Calculated results with some random noise added

{"formula": "ZB InP", "case": "Zn on the In sublattice next to Cd on the In sublattice", "xc": "approximate HSE06", "binding energy at E_F = the conduction band's bottom [eV]": -0.56}
{"formula": "diamond cubic Si", "sg": "Fd-3m", "case": "Bi on Si's site next to interstitial C", "xc": "approximate HSE06", "remark": "the host may rearrange around Bi_Si–C_i(-1)", "binding energy with the Fermi level at the conduction band's bottom [eV]": 1.53}